Surrogate-model predictions

- Ag3PO4(110) on a Na2S5(110) substrate: surrogate r²SCAN+rVV10 work of separation W_sep 0.76 J m⁻²
- ThRh3(100) on a MoSi2(101) substrate: surrogate r²SCAN+rVV10 work of separation W_sep 5.21 J m⁻²
- Pd3Sn(111) on an In6WO12(0001) substrate: surrogate r²SCAN+rVV10 (remark: this method failed a lab check: work of separation) work of separation W_sep 0.92 J m⁻²
- Im-3m Mo(100) on Fm-3m RbF(100): surrogate r²SCAN+rVV10 (remark: this method failed a lab check: work of separation) work of separation W_sep 0.54 J m⁻²